| Compound | Symmetry | Case | Theory | Remark | Result |
|---|---|---|---|---|---|
| monoclinic AgBaIr₂P₂ | P2₁ | - | ML-r2SCAN meta-GGA | - | plasma frequency 2.70 eV |
| Al₃Sc (111) in contact with scheelite-type CaWO₄ (112) | - | - | ML-r2SCAN+rVV10 | this method failed a lab check | work of separation 0.80 J/m² |
| rhombohedral B₆Ba₇CeO₁₈ | R3̄ | absolute temperature 300 K | ML-r2SCAN meta-GGA | - | isotopically pure lattice thermal conductivity 0.94 W/(m K) |
| CuAlO₂ (011̄2) [R3̄m] deposited on Sb (011̄5) [R3̄m] | - | - | ML-r2SCAN+rVV10 | this method failed a lab check | work of separation 0.53 J/m² |
| KNa2YSi6O15 | Imma | Al on Si's site | ML-DD-RSH-CAM | further charges may be stable | transition level above valence band (0/-1) 3.60 eV |
| Fr2KSb | P63/mmc | - | ML-HSE06 hybrid DFT | - | predicted band gap 0.53 eV |
| Bi₂Ru₂O₇ (111) [Fd3̄m] deposited on GeSe (100) [Pnma] | - | - | ML-r2SCAN+rVV10 | this method failed a lab check | work of separation 0.87 J/m² |
| triclinic CdGe₂O₅ | P1̄ | europium-on-cadmium substitution | ML-r2SCAN with HSE06 band edges | further charges may be stable | transition level above valence band (+1/0) 2.75 eV |
| single-layer PbI₂ in contact with TiS₂ | - | - | ML-r2SCAN+rVV10 with HSE06 band edges | this method failed a lab check | electron barrier 1.69 eV |
| Zr2NbSe6 | C2/m | - | ML-r2SCAN+rVV10 | - | plasma frequency 2.44 eV |
| trigonal Ga₃₂MgZn₇ | P3̄m1 | - | ML-r2SCAN meta-GGA | - | phonon-limited resistivity at 300 K 23.3 μΩ cm |
| CuBr2·2H2O | C2/m | - | ML-r2SCAN+U+rVV10 and PBEsol+U | - | electronic permittivity 3.98 |